## C13H11BrN2O7 [P-1]
ML-r2SCAN+rVV10 results
hole mass: 10.1 m_e

## HoLaO₈Sb₂ [C2/c, monoclinic]
ML-DFT-r2SCAN results
hole mass: 4.8 m_e

## Cd₂CsRb₃Si₂ [C2/c, monoclinic]
ML-DFT-r2SCAN results
hole mass: 1.69 m_e

## AgAl₁₅O₂₄ [R3, rhombohedral]
ML-DFT-r2SCAN results
hole mass: 6.6 m_e

## FeKS₃Sc [Cmcm, orthorhombic]
ML-DFT-r2SCAN results
hole mass: 2.60 m_e

## Ga₂GeO₇Sr₂ [Pmmn, orthorhombic]
ML-r2SCAN+rVV10 results
hole mass: 4.1 m_e

## Ca₃InLaS₆ [R3̄c, rhombohedral]
ML-r2SCAN+rVV10 results
hole mass: 1.57 m_e

## Cd3IrH7 [P63/mmc]
ML-DFT-r2SCAN results
hole mass: 0.81 m_e